* IrPdTa [Cmcm]: ML-DFT-r2SCAN estimated E$_{gap}$ 0.0 eV
* Ga$_2$NiOTi$_3$ [Fd$\bar{3}$m], one gallium and one nickel atom with their lattice sites swapped, charge: 0: ML-DFT-r2SCAN antisite pair formation energy (nearby sites) 1.2 eV
* K$_3$PO$_4$ (potassium orthophosphate) [Pnma]: ML-DFT-r2SCAN r2SCAN electronic dielectric constant 2.4
* Li3PaO4 [I-43m], N on O's site: ML-DFT-HSE06 (remark: further charges may be stable) trap level E$_t$ − E$_v$ (0/−) 1.8 eV